Calculated results with some random noise added

With approximate HSE06, we obtain for the Sr_Hf-Sr_Hf complex in monoclinic HfO2 (remark: the host may rearrange around Sr_Hf–Sr_Hf(-2)) a transition level above valence band (-2/-4) of 2.18 eV.